Within ML-DFT (r2SCAN), a-SiO2/(Ra,Po)Ox/a-HfO2 (Ra:Po = 75:25 in the interlayer) (remark: a learned potential made the glass; this method failed a lab check; the HfO2 is largely crystalline) is found to have a ΔVth of -1.387 V.
Within ML-DFT-PBEsol, Zr2GaC [P-4m2] is found to have a predicted band gap Eg of 0.00 eV.
Within ML-DFT (r2SCAN), Ir3Ag deposited on a-Al2O3 (remark: a learned potential made the glass) is found to have a W_sep (unrelaxed) of 1.02 J/m^2.
Within ML-r²SCAN+rVV10 with HSE06 band edges, La2TiO5(001) (Pnma) covered by PrOCl(001) (P4/nmm) (remark: 4f levels left out) is found to have a valence band offset ΔEv (positive if lower in La2TiO5) of -1.13 eV.
In1 Ir1 Tb4(100) [F-43m, cubic] was studied in ML-DFT (r2SCAN), where its surface energy σ equals 1.19 J/m^2.
Within ML-DFT (r2SCAN), Ni2 Rh1 Zn3 [Cmmm, orthorhombic] is found to have a free-carrier plasma frequency of 4.97 eV.
amorphous Ga57Zn31In12 oxide was studied in ML-r²SCAN+rVV10 (remark: a learned potential made the glass), where its Young's modulus (Y) equals 104 GPa.
The (20-3) surface of PS2 [C2] was studied in ML-r²SCAN+rVV10, where its surface energy σ equals 0.19 J/m^2.
Within ML-r²SCAN with HSE06 band edges, a zirconium atom occupying a terbium lattice site in Ag2 Er1 Se4 Tb1 [Cmm2, orthorhombic] (remark: further charges may be stable; 4f levels left out) is found to have a trap level Et − Ev (0/-1) of 1.80 eV.
Within ML-r²SCAN+rVV10, BL Sb4Te3Se3 (remark: this method failed a lab check) is found to have a work of separation W_sep of 0.310 J/m^2.
Within ML-r²SCAN+U and PBEsol+U, Cr1 O6 Pd1 Ti1 [P4_2nm, tetragonal] is found to have an ion-clamped dielectric constant of 15.0.
Al1 Cr5 Ti6 [Immm, orthorhombic] was studied in ML-DFT (r2SCAN), where its ΔHf equals -0.03 eV atom⁻¹.